Surrogate-model predictions

Formula	System	Functional	Pair binding energy (As(O) (q = -1) + F(O) (q = -1) -> (As(O)–F(O)) (q = -2), isolated defects minus complex) [eV]
baddeleyite-type hafnium oxide	substitutional arsenic impurity at the oxygen site complexed with a substitutional fluorine impurity at the oxygen site	ML-estimated hybrid DFT (HSE06)	0.83